Ge17Te59Se24 glass
functional: ML-r2SCAN with HSE06's shift
remark: a learned potential made the glass; this method failed a lab check
estimated optical band gap (Tauc): 0.79 eV

Nb3In–O-terminated diamond (111) interface
functional: ML-r²SCAN
interfacial energy: -4.88 J/m²

Li3N5W2 [I222]
functional: ML-r2SCAN+rVV10
electron effective mass m*: 1.06 mₑ

CuTa3Zr5 [Amm2], (1 1 1) face
functional: ML-r²SCAN
surface energy γ: 2.00 J/m²